Estimates, from a fitted model

# ML-estimated thermal conductivity [W/mK]; ML-estimated average atomic volume [Å³]; ML-estimated Debye temperature [K]; ML-estimated bulk modulus B [GPa]
TmNiO: 16.0, 13.70, 335, 140
RbSc4SbSe8: 1.01, 25.6, 231, 48
molybdenum rhenium sulfide (MoRe0.001S1.999): 87, 17.66, 304, 54
hafnium zirconium silicide (Hf1.86Zr0.14Si): 22.1, 18.71, 346, 140
F4LiLu0.54Y0.46: 4.16, 11.78, 385, 90
TmBi12Ru4: 1.61, 25.9, 165, 79
Pnma CoCl3: 1.79, 21.5, 226, 23
Zr10NiSb5: 6.5, 21.6, 297, 110
Cd5As3O12F: 2.11, 13.41, 328, 90
zinc beryllium telluride (Zn0.99Be0.01Te): 9.4, 28.0, 226, 51
RuSeS: 12.3, 15.98, 456, 170
CuBiTeCl2: 0.71, 25.6, 171, 38
silver bismuth oxide (AgBi6O9): 1.06, 16.85, 216, 53
Eu2Si2O7: 4.99, 12.97, 429, 130
potassium copper bromide (KCu2Br3): 0.420, 27.2, 145, 17
BeGeAs2: 37.1, 19.59, 410, 78
calcium strontium fluoride (Ca0.41Sr0.59F2): 4.02, 15.10, 410, 72
zinc beryllium selenide (Zn0.93Be0.07Se) (F-43m, cubic): 6.5, 22.2, 281, 67
thallium cobalt tin sulfide (TlCo0.45Sn1.55S4): 0.80, 24.7, 195, 30
beryllium aluminum chromium oxide (BeAl1.99Cr0.01O4): 31.2, 8.13, 1050, 250
strontium beryllium arsenide (SrBe2As2): 8.7, 18.95, 393, 69
hafnium palladium lead silicide (Hf2Pd12Pb0.28Si6.72): 5.9, 14.81, 285, 170
Ge0.75Sn0.25O2: 27.0, 10.07, 658, 230
Mg2Ge0.67Si0.33: 3.85, 21.5, 501, 54